ML estimates for real and hypothetical materials.

silver vanadium trioxide (AgVO3) (Cm) by ML-HSE06 => static dielectric constant 15
Cu (111)/ML WSe2 junction by ML-r2SCAN+rVV10 with HSE06 band edges (remark: this method failed a lab check) => electron barrier 0.6 eV
Mn2Sn4GeSb2S14 (P3m1) by ML-r2SCAN+rVV10 => predicted band gap 0.1 eV
SrV2Pd2 (I4/mmm), neutral missing Sr atom, at the Sr-rich extreme by ML-r2SCAN => formation energy 3.0 eV
C24H26N4O14Zn(010) surface (P-1), from the bulk band edges by ML-r2SCAN => ionization energy 5.9 eV
amorphous Zr–Sb–Se (24 at.% Zr, 48 at.% Sb and 28 at.% Se) by ML-r2SCAN with HSE06's shift (remark: a learned potential made the glass; this method failed a lab check) => predicted Tauc gap 1.0 eV
La6MgCo2(20-1) surface (C2/m) by ML-r2SCAN => work function 2.9 eV
YLuCu4P4 (I4/mmm) by ML-r2SCAN (remark: without LO-TO splitting) => highest zone-center phonon frequency 377 cm-1